Machine-learning estimates, not calculations

## NiSi (001) on top of CaO2 (001)
ML-estimated r²SCAN+rVV10 results
remark: this method failed a lab check: work of separation
work of separation: 5.2 J/m²

## Ag(111) on La2SiO5(100) (X1 oxyorthosilicate structure)
ML-estimated r²SCAN+rVV10 results
remark: this method failed a lab check: a work of adhesion's change between two substrates
work of separation: 0.8 J/m²

## Hf5Si3 (10-10) on top of TiRu (110)
ML-estimated r²SCAN+rVV10 results
work of separation: 4.9 J/m²

## CuScS2 (11-20) on top of YInO3 (10-10)
ML-estimated r²SCAN+rVV10 results
work of separation: 1.8 J/m²

## Pnma MoGe2(100) on P63/mmc Ho(0001)
ML-estimated r²SCAN+rVV10 results
work of separation: 3.4 J/m²

## Zr5Si3 (0001) on top of cubic La (111)
ML-estimated r²SCAN+rVV10 results
work of separation: 2.5 J/m²

## ZrC (100) on top of CaCd2P2 (10-11)
ML-estimated r²SCAN+rVV10 results
remark: this method failed a lab check: work of separation
work of separation: 1 J/m²

## Rh2P (100) on top of RuB2 (110)
ML-estimated r²SCAN+rVV10 results
work of separation: 4.7 J/m²

## Bi4Se3 (0001) on top of Hf (0001)
ML-estimated r²SCAN+rVV10 results
work of separation: 2.9 J/m²

## Ni2In3 (10-10) on top of Ho (10-10)
ML-estimated r²SCAN+rVV10 results
work of separation: 3.1 J/m²

## Pmc21 InGaN2(100) [wurtzite (11-20)] on I41/amd BaCu2O2(001)
ML-estimated r²SCAN+rVV10 results
work of separation: 2.3 J/m²

## Fddd TiSi2(001) on C2/m MgV2O6(001)
ML-estimated r²SCAN+rVV10 results
remark: this method failed a lab check: work of separation
work of separation: 1.3 J/m²